Surrogate-model predictions

Calculations on the chromium–cobalt complex (Cr(i)–Co(i)) in Si with ML-predicted HSE06 (remark: shallow levels aren't counted) yield a (+/0) donor level above the valence band of 1.14 eV.

Calculations on the nitrogen–beryllium complex (N(O)–Be(Zn)) in ZnGaInO4 (P2/m) (chemically ordered alloy) with ML-predicted HSE06 (remark: shallow levels aren't counted) yield an acceptor ionization energy (0/−) of 2.17 eV.

With surrogate HSE06, we obtain for As on Ga's site next to interstitial H in wurtzite GaN (P63mc) (remark: shallow levels aren't counted) a (3+/+) transition level above the valence band of 1.34 eV.

Calculations on Br on O's site next to interstitial H in alpha-quartz SiO2 (P3221) with ML-HSE06 (remark: shallow levels aren't counted) yield a (0/2−) transition level above the valence band of 7.28 eV.

With ML-predicted HSE06, we obtain for the nitrogen–copper complex (N(O)–Cu(Y)) in C-type Y2O3 (remark: shallow levels aren't counted) a (+/−) transition level above the valence band of 2.54 eV.

With ML-HSE06, we obtain for Sb on Zr's site next to Ta on Zr's site in HfZrO4 (Pc) (an ordered alloy) (remark: shallow levels aren't counted) an acceptor ionization energy (0/−) of 4.83 eV.

Calculations on the hydrogen–chlorine complex (H(i)–Cl(N)) in AlN with ML-predicted HSE06 (remark: shallow levels aren't counted) yield a (+/−) transition level above the valence band of 5.39 eV.

With ML-HSE06, we obtain for the manganese–arsenic complex (Mn(i)–As(Ga)) in GaAs (remark: shallow levels aren't counted) a (2+/+) double donor level above the valence band of 0.3 eV.

Calculations on Nb on La's site next to S on O's site in hexagonal La2O3 (P-3m1) with ML-HSE06 (remark: shallow levels aren't counted) yield a (2+/+) double donor level above the valence band of 3.68 eV.

Calculations on the silicon–fluorine complex (Si(O)–F(O)) in ZnO with ML-estimated HSE06 (remark: shallow levels aren't counted) yield a (5+/3+) transition level above the valence band of 0.1 eV.

With ML-predicted HSE06, we obtain for Cl on S's site next to Re on Zn's site in zinc-blende ZnS (F-43m) (remark: shallow levels aren't counted) a (+/0) donor level above the valence band of 2.39 eV.

With surrogate HSE06, we obtain for the sodium–magnesium complex (Na(Al)–Mg(Al)) in alpha-Al2O3 (remark: shallow levels aren't counted) a (+/0) donor level above the valence band of 0.72 eV.